These calculated values have been blurred a little, so none is exact.

For Au(i) migration in zinc blende ZnS (F-43m, charge state +1), the approximate r2SCAN meta-GGA migration barrier for 3D percolation is 1.19 eV.
Property: free energy of grain boundary segregation; system: Sr in the Ni matrix (T = 700 K); approximate r2SCAN meta-GGA value: about -2.3 eV.
For reference, the approximate HSE06 hybrid DFT ΔE_seg (GaAs bulk → interface) for substitutional Fe on the Al or Ga site at the Al0.25Ga0.75As/GaAs(001) heterointerface (1.56·10¹⁴ at./cm²) is about -0.01 eV.
Based on approximate r2SCAN+rVV10 with HSE06 band edges, the valence band discontinuity ΔEv (positive if higher in the bottom layer) for 1L-phosphorene/1L-ZrNI (remark: this method failed a lab check: barrier for holes) is estimated at -0.14 eV.
Turning to ML WSSe (Se side down) contacted by Tl(10-10), the approximate r2SCAN+rVV10 unrelaxed separation energy per unit area amounts to about 0.28 J/m2.
For the change in the band offsets of In0.5Ga0.5As relative to InP of substitutional B on the Ga or In site at the In0.5Ga0.5As/InP(001) heterointerface (1.43·10¹⁴ at./cm²), approximate HSE06 hybrid DFT yields about -0.01 eV.
The predicted binding energy for neutral pair from neutral constituents (positive means attraction) for Si on Hf's site next to Y on Hf's site in HfO2 (Pca21), using approximate HSE06 hybrid DFT, is 0.95 eV.
In the approximate r2SCAN with HSE06 band edges description of the PdSi/diamond(111) interface (remark: this method failed its lab check), the Schottky barrier to the conduction band is about 4.3 eV.
The predicted transition level ε(+1/−3) measured from the VBM for carbon incorporated on the oxygen sublattice paired with aluminum incorporated on the zirconium sublattice in monoclinic zirconium oxide, using approximate HSE06 hybrid DFT, is about 3.5 eV.
Method: approximate r2SCAN meta-GGA; property: ΔE_seg (GaN bulk → interface); structure: the AlN/GaN(0001) heterojunction with an interfacial H interstitial (2.85·10¹⁴ at./cm²); value: -0.07 eV.
Evaluating the valence band discontinuity ΔEv (positive if higher in the first layer) for the Zn0.8125Mg0.1875S0.1875Te0.8125/ZnTe interface on a (110) ZnTe substrate with approximate HSE06 with spin–orbit coupling gives -0.33 eV.
We report the approximate r2SCAN (VASP, relaxed) ΔE_seg (bulk reference) for sample 3 of the Si/amorphous Ni0.50Si0.50 junction with Si replaced by C at site 2 of the film (neighbour shell of 3 Ni and 2 Si) as about 1.56 eV.
The value we adopt for the approximate r2SCAN (Ansatz, relaxing) segregation energy per defect of the Cu Σ9(221) GB with two O interstitials (sites 1 and 2) and one substitutional O atom (compressed site) is about -0.65 eV.
According to approximate HSE06 hybrid DFT, the transition level ε(−1/−2) measured down from the CBM for hafnium incorporated on the silicon sublattice paired with carbon incorporated on the nitrogen sublattice in β-silicon nitride (P6_3/m) (remark: some electrons of C_N–Hf_Si(-2) may be the host's own) equals 0.2 eV.
